formula & method & remark & Young's modulus [GPa] \\
\hline
41.8Ga$_{2}$O$_{3}$·45.4SnO$_{2}$·12.8HfO$_{2}$ glass & ML-r2SCAN+rVV10 & a learned potential made the glass & 130 \\
amorphous Ta65Al28Fe7 oxide & ML-r2SCAN+rVV10 & a learned potential made the glass & 97 \\
Ge$_{12}$As$_{42}$Se$_{37}$S$_{9}$ glass & ML-r2SCAN+rVV10 & a learned potential made the glass & 18.2 \\
amorphous Si64Ca36 oxynitride with 47% N & ML-r2SCAN+rVV10 & a learned potential made the glass & 114 \\